ML estimates for materials that may not exist.

Task: estimate the ML-r²SCAN and r²SCAN+rVV10 result for HgZn7Te8 in P63/mmc.
Answer: electronic polarizability 85 Å³ per formula unit

Task: estimate the ML-hybrid DFT (HSE06) result for V4BaO10 in No. 25.
Answer: electronic polarizability 27 Å³ per formula unit

Q: What does ML-r²SCAN and r²SCAN+rVV10 give for orthorhombic perovskite praseodymium indate?
A: The electronic polarizability is 9 Å³ per formula unit.

Q: What does ML-hybrid DFT (HSE06) give for Y2GeTe5 in No. 15?
A: The electronic polarizability is 48 Å³ per formula unit.

Q: What does ML-DFT (r2SCAN) give for AgYSeO in No. 8?
A: The electronic polarizability is 12 Å³ per formula unit.

Task: estimate the ML-DFT (r2SCAN) result for Ra3SrO4 in Cmmm.
Answer: electronic polarizability 20 Å³ per formula unit

Task: estimate the ML-r²SCAN and r²SCAN+rVV10 result for CuSb2Te3F24 in P-3.
Answer: electronic polarizability 32 Å³ per formula unit

Q: What does ML-r²SCAN and r²SCAN+rVV10 give for Cs2SiSe4 in C2/m?
A: The electronic polarizability is 30 Å³ per formula unit.

Q: What does ML-hybrid DFT (HSE06) give for CsTaP2O8 in No. 12?
A: The electronic polarizability is 17 Å³ per formula unit.

Task: estimate the ML-hybrid DFT (HSE06) result for Nb2Bi4S11 in No. 2.
Answer: electronic polarizability 84 Å³ per formula unit

Q: What does ML-r²SCAN and HSE06 give for PtSi2O6 in No. 2?
A: The electronic polarizability is 12 Å³ per formula unit.

Task: estimate the ML-hybrid DFT (HSE06) result for Ba2Tl2Zn2Hg2S7 in P-1.
Answer: electronic polarizability 55 Å³ per formula unit

Q: What does ML-hybrid DFT (HSE06) give for Ni2CoSe2O6Cl2 in No. 58?
A: The electronic polarizability is 21 Å³ per formula unit.

Task: estimate the ML-hybrid DFT (HSE06) result for IrTiCaO6 in No. 149.
Answer: electronic polarizability 17 Å³ per formula unit

Task: estimate the ML-hybrid DFT (HSE06) result for InMgAg2F7 weberite.
Answer: electronic polarizability 11 Å³ per formula unit

Task: estimate the ML-hybrid DFT (HSE06) result for NiMg6O8 in No. 225.
Answer: electronic polarizability 16 Å³ per formula unit

Q: What does ML-hybrid DFT (HSE06) give for nickel orthovanadate (Ni3V2O8) in No. 121?
A: The electronic polarizability is 19 Å³ per formula unit.

Task: estimate the ML-hybrid DFT (HSE06) result for MoTiMgBa3O9 in No. 186.
Answer: electronic polarizability 26 Å³ per formula unit

Task: estimate the ML-r²SCAN+U and HSE06 result for cadmium aluminate (CdAl2O4) in No. 227.
Answer: electronic polarizability 8 Å³ per formula unit

Q: What does ML-hybrid DFT (HSE06) give for TiNa2Ge6O15 in No. 2?
A: The electronic polarizability is 29 Å³ per formula unit.

Q: What does ML-hybrid DFT (HSE06) give for double perovskite NbLuCa2O6?
A: The electronic polarizability is 16 Å³ per formula unit.

Q: What does ML-PBEsol+U give for V4CaO9 in No. 85?
A: The electronic polarizability is 21 Å³ per formula unit.

Task: estimate the ML-hybrid DFT (HSE06) result for Au2Ba5O8 in No. 139.
Answer: electronic polarizability 33 Å³ per formula unit

Task: estimate the ML-DFT (r2SCAN) result for IrPaS4 in No. 66.
Answer: electronic polarizability 23 Å³ per formula unit

Q: What does ML-hybrid DFT (HSE06) give for CdGa2SnN4 in I-42m?
A: The electronic polarizability is 16 Å³ per formula unit.

Task: estimate the ML-DFT (r2SCAN) result for ZrGe2O6 in No. 5.
Answer: electronic polarizability 13 Å³ per formula unit

Task: estimate the ML-hybrid DFT (HSE06) result for MnLa4OSe6 in No. 186.
Answer: electronic polarizability 48 Å³ per formula unit

Task: estimate the ML-DFT (r2SCAN) result for YScO3 in No. 194.
Answer: electronic polarizability 8 Å³ per formula unit

Q: What does ML-hybrid DFT (HSE06) give for SrTiMnO6 in P312?
A: The electronic polarizability is 17 Å³ per formula unit.

Q: What does ML-r²SCAN and HSE06 give for InNd7O12 in No. 136?
A: The electronic polarizability is 38 Å³ per formula unit.

Q: What does ML-hybrid DFT (HSE06) give for AlZnLi2F7 in No. 74?
A: The electronic polarizability is 7 Å³ per formula unit.

Task: estimate the ML-r²SCAN and r²SCAN+rVV10 result for VAsBr6O2 in No. 15.
Answer: electronic polarizability 35 Å³ per formula unit